Machine-learning estimates, not calculations

Compound; Case; Theory; Remark; Transition level above valence band (+2/+1) [eV]
monoclinic HfO2; one F atom in place of a host O atom paired with K occupying one Hf site at nearest-neighbour distance; estimated HSE06; shallow levels aren't counted; 0.61